Neural-network predictions for materials that may not exist:

Crystal; Method; Remark; p-SBH [eV]
C2/m Ni3Sn4(100) on R-3m LaCuO2(11-20); ML-r²SCAN+rVV10 with HSE06 band edges; this method failed a lab check; 2.35
P63/mmc CuS(0001) on F-43m ZnTe(110), fit 2; ML-r²SCAN+rVV10 with HSE06 band edges; this method failed a lab check; 0.97
cubic LaB6(111) on top of orthorhombic BiVO4(010); ML-r²SCAN+rVV10 with HSE06 band edges; this method failed a lab check; 3.19
B2 TbZn(110) on top of orthorhombic SrCaGe(100); ML-r²SCAN+rVV10 with HSE06 band edges; "this method failed a lab check; 4f levels left out"; 0.59